Machine-learning estimates, not calculations

When R-3c GaF3(0001) on P-3m1 CaMg2Bi2(0001) is calculated with ML-predicted r2SCAN+rVV10, the interface separation energy is 2.04 J/m^2.
We ran ML-predicted r2SCAN+rVV10 on Cmc21 Zn2PN3(100) on P21/m TiS3(101) and found that its interface separation energy is 0.41 J/m^2.
When Pm-3m MgAg(111) on Fm-3m Pd(111) is calculated with ML-predicted r2SCAN+rVV10, the interface separation energy is 3.25 J/m^2.
We ran ML-predicted r2SCAN+rVV10 on Pm-3m BaNbO3(110) on F-43m SiGe(110) (remark: this method failed a lab check: work of separation) and found that its interface separation energy is 1.8 J/m^2.
When Pm-3m BaMoO3(100) on Fm-3m LaH2(111) is calculated with ML-predicted r2SCAN+rVV10, the interface separation energy is 2.1 J/m^2.
When I4/mcm V5Si3(110) on Pm-3m MgAu(100) is calculated with ML-predicted r2SCAN+rVV10, the interface separation energy is 3.07 J/m^2.
When P6/mmm NdGa2(10-11) on Im-3m Na(111) is calculated with ML-predicted r2SCAN+rVV10, the interface separation energy is 1.07 J/m^2.
We ran ML-predicted r2SCAN+rVV10 on Cmcm SrSn(111) on P6/mmm YSi2(10-11) and found that its interface separation energy is 1.16 J/m^2.
We ran ML-predicted r2SCAN+rVV10 on Im-3m Mo(110) on P63/mmc Tc(10-11) and found that its interface separation energy is 5.64 J/m^2.
When P63/mmc Ru(10-11) on R-3 ZnPtF6(01-12) is calculated with ML-predicted r2SCAN+rVV10 (remark: this method failed a lab check: work of separation), the interface separation energy is 1.2 J/m^2.
When Na(110) bonded to Si-terminated W5Si3-type W5Si3(110) is calculated with ML-predicted r2SCAN+rVV10 (remark: this method has passed no lab check, and failed one on pairs that react), the work of interfacial separation per unit area is 1.29 J/m^2.
When R-3 YI3(0001) on C2221 Y3TaO7(110) is calculated with ML-predicted r2SCAN+rVV10, the interface separation energy is 0.33 J/m^2.